Surrogate-model predictions

## 2H-S2W (P6_3/mmc, No. 194), Co_i-Ga_W pair
estimated HSE results
association energy for (Ga_W–Co_i)⁻ formed from Ga_W²⁻ + Co_i⁺ (energy cost of separating the pair): 1.21 eV

## beta-Ga2O3 (C2/m, No. 12), Cu_i-Cl_i pair
estimated HSE results
association energy for (Cl_i–Cu_i)³⁺ formed from Cl_i⁺ + Cu_i²⁺ (energy cost of separating the pair): -0.45 eV